Calculated results with some random noise added

crystal & space group & system & method & remark & result \\
\hline
Si & Fd-3m & interstitially diffusing Sn with charge 0, diamond-cubic & approximate HSE06 & In r2SCAN a form with the displaced host atom further from the guest, or the host further rearranged, lies up to 0.1 eV below the lowest compact form & migration barrier (in all three dimensions) 0.71 eV \\
2H-MoS2 & - & C_S-V_S pair & approximate HSE06 & - & binding energy of the -2 complex 0.58 eV \\